Surrogate-model predictions

Na(110) on CaSnO3(001) (orthorhombic perovskite structure) / ML-estimated r2SCAN+rVV10 (remark: this method failed a lab check: a work of adhesion's change between two substrates) / work of separation: 1.33 J/m²